Calculated results with some random noise added

HZO (HfZrO4) [Pc], complex of Hf-site Ti and Hf-site Y, alloy in an ordered configuration / approximate HSE06 hybrid DFT (remark: the host may rearrange around Ti_Hf–Y_Hf(+1)) / binding energy Eb ((Ti_{Hf}-Y_{Hf}) (q = +1) from Ti_{Hf} (q = +1) + Y_{Hf} (q = 0), energy released on pairing) 0.4 eV
wurtzite ZnO [P63mc], Cu on Zn's site next to a vacancy of O / approximate HSE06 hybrid DFT / binding energy Eb ((Cu_{Zn}-v_{O}) (q = +1) from Cu_{Zn} (q = 0) + v_{O} (q = +1), energy released on pairing) 1.04 eV
β-gallium oxide [C2/m], complex of Ga-site Al and Ga-site In / approximate HSE06 hybrid DFT / binding energy Eb (neutral defects, energy released on pairing) 0.26 eV
silicon (Si), complex of a substitutional Te dopant and a substitutional Zn dopant / approximate HSE06 hybrid DFT / binding energy Eb (EF = Ev + Eg/2, energy released on pairing) 2.09 eV
gallium nitride (GaN), complex of Ga-site Mn and a missing N atom / approximate HSE06 hybrid DFT / binding energy Eb ((Mn_{Ga}-v_{N}) (q = -1) from Mn_{Ga} (q = -1) + v_{N} (q = 0), energy released on pairing) 1.46 eV
rutile GeO2 [P42/mnm], As on Ge's site next to a vacancy of Ge / approximate HSE06 hybrid DFT (remark: As_Ge–v_Ge(+1) can rearrange into a lower defect; the host may rearrange around As_Ge–v_Ge(+1); As_Ge–v_Ge can rearrange into a lower defect; v_Ge(0) can rearrange into a lower defect; the host may rearrange around v_Ge(0); v_Ge can rearrange into a lower defect) / binding energy Eb (p-type limit, EF = Ev, energy released on pairing) 0.07 eV
α-quartz silica, complex of a missing O atom and a missing O atom / approximate HSE06 hybrid DFT (remark: v_O–v_O(+2) may not be converged) / binding energy Eb ((v_{O}-v_{O}) (q = +2) from v_{O} (q = 0) + v_{O} (q = +2), energy released on pairing) 0.78 eV
C [Fd-3m], N on C's site next to a vacancy of C / approximate HSE06 hybrid DFT / binding energy Eb ((N_{C}-v_{C}) (q = 0) from N_{C} (q = +1) + v_{C} (q = -1), energy released on pairing) 3.27 eV
germanium (Ge), complex of a substitutional Bi dopant and interstitial O / approximate HSE06 hybrid DFT (remark: the host may rearrange around Bi_Ge–O_i(-1)) / binding energy Eb ((Bi_{Ge}-O_{i}) (q = -1) from Bi_{Ge} (q = +1) + O_{i} (q = 0) + 2 e⁻, energy released on pairing) -0.18 eV
monoclinic hafnium oxide, complex of O-site F and Hf-site Y / approximate HSE06 hybrid DFT / binding energy Eb (neutral defects, energy released on pairing) 5.64 eV
4H-silicon carbide, complex of Si-site Be and Si-site Ge / approximate HSE06 hybrid DFT / binding energy Eb (neutral defects, energy released on pairing) 0.09 eV
2H-molybdenum disulfide, complex of S-site Cl and Mo-site Nb / approximate HSE06 hybrid DFT / binding energy Eb ((Cl_{S}-Nb_{Mo}) (q = 0) from Cl_{S} (q = +1) + Nb_{Mo} (q = -1), energy released on pairing) 0.6 eV
IGZO (InGaZnO4) [P2/m], complex of In-site Hf and a missing In atom, alloy in an ordered configuration / approximate HSE06 hybrid DFT (remark: Hf_In–v_In can rearrange into a lower defect; the host may rearrange around v_In(0)) / binding energy Eb (neutral defects, energy released on pairing) 1.94 eV
aluminum arsenide (AlAs), complex of a missing As atom and interstitial H / approximate HSE06 hybrid DFT / binding energy Eb (neutral defects, energy released on pairing) 3.08 eV
zinc-blende SiGe, complex of Si-site P and Si-site Sb, alloy in an ordered configuration / approximate HSE06 hybrid DFT (remark: P_Si(+1) can rearrange into a lower defect) / binding energy Eb (neutral defects, energy released on pairing) -0.27 eV
tetragonal strontium titanate, complex of O-site F and Ti-site Sc / approximate HSE06 hybrid DFT (remark: sensitive to the host's soft mode; the perfect host can distort, which the reference lacks) / binding energy Eb (EF = Ev + Eg/2, energy released on pairing) -0.4 eV
C-type yttrium oxide, complex of Y-site Zr and the O self-interstitial / approximate HSE06 hybrid DFT / binding energy Eb ((Zr_{Y}-O_{i}) (q = -1) from Zr_{Y} (q = +1) + O_{i} (q = -2), energy released on pairing) 0.93 eV
boron nitride (BN) [F-43m], complex of B-site C and B-site Mg / approximate HSE06 hybrid DFT / binding energy Eb ((C_{B}-Mg_{B}) (q = +1) from C_{B} (q = +1) + Mg_{B} (q = 0), energy released on pairing) -0.12 eV
magnesium oxide (MgO), complex of Mg-site Ga and O-site N / approximate HSE06 hybrid DFT / binding energy Eb ((Ga_{Mg}-N_{O}) (q = -2) from Ga_{Mg} (q = -1) + N_{O} (q = -1), energy released on pairing) 0.17 eV
A-lanthanum oxide, complex of O-site F and La-site Sr / approximate HSE06 hybrid DFT (remark: a level of F_O(0) may be missing) / binding energy Eb (neutral defects, energy released on pairing) 4.78 eV
indium phosphide (InP), complex of P-site O and a missing P atom / approximate HSE06 hybrid DFT (remark: the host may rearrange around O_P–v_P(+2)) / binding energy Eb ((O_{P}-v_{P}) (q = +2) from O_{P} (q = +1) + v_{P} (q = +1), energy released on pairing) -0.07 eV
corundum (alumina), complex of Al-site Hf and Al-site Si / approximate HSE06 hybrid DFT (remark: Hf_Al–Si_Al(-4) can rearrange into a lower defect; some electrons of Hf_Al–Si_Al(-4) may be the host's own; some electrons of Si_Al(-3) may be the host's own) / binding energy Eb ((Hf_{Al}-Si_{Al}) (q = -4) from Hf_{Al} (q = -1) + Si_{Al} (q = -3), energy released on pairing) 2.22 eV
hafnium silicate (HfSiO4) [I41/amd], complex of O-site F and O-site F / approximate HSE06 hybrid DFT / binding energy Eb ((F_{O}-F_{O}) (q = +2) from F_{O} (q = +1) + F_{O} (q = +1), energy released on pairing) 0.1 eV
cubic zinc sulfide, complex of a missing S atom and interstitial H / approximate HSE06 hybrid DFT / binding energy Eb (neutral defects, energy released on pairing) 2.35 eV
zinc-blende GaAs [F-43m], As on Ga's site next to a vacancy of Ga / approximate HSE06 hybrid DFT (remark: As_Ga–v_Ga can rearrange into a lower defect; v_Ga can rearrange into a lower defect) / binding energy Eb (n-type limit, EF = Ec, energy released on pairing) 0.75 eV
aluminum nitride (AlN), complex of Al-site Ga and Al-site Li / approximate HSE06 hybrid DFT / binding energy Eb ((Ga_{Al}-Li_{Al}) (q = +1) from Ga_{Al} (q = 0) + Li_{Al} (q = +1), energy released on pairing) 0.07 eV
monoclinic zirconia, complex of a missing Zr atom and interstitial H / approximate HSE06 hybrid DFT (remark: v_Zr can rearrange into a lower defect) / binding energy Eb (EF = Ev + Eg/2, energy released on pairing) 2.14 eV
CuAu-I ordered InGaAs2 [P-4m2], complex of As-site S and In-site Sn, alloy in an ordered configuration / approximate HSE06 hybrid DFT / binding energy Eb ((S_{As}-Sn_{In}) (q = +2) from S_{As} (q = +1) + Sn_{In} (q = +1), energy released on pairing) -0.42 eV
C-type scandium oxide, complex of a missing O atom and a missing O atom / approximate HSE06 hybrid DFT / binding energy Eb ((v_{O}-v_{O}) (q = -1) from v_{O} (q = -1) + v_{O} (q = 0), energy released on pairing) 0.47 eV
bixbyite indium oxide, complex of O-site N and interstitial F / approximate HSE06 hybrid DFT (remark: N_O–F_i(+4) can rearrange into a lower defect; N_O–F_i(+4) may not be converged; N_O–F_i can rearrange into a lower defect; F_i can rearrange into a lower defect) / binding energy Eb ((N_{O}-F_{i}) (q = +4) from N_{O} (q = +4) + F_{i} (q = 0), energy released on pairing) 0.81 eV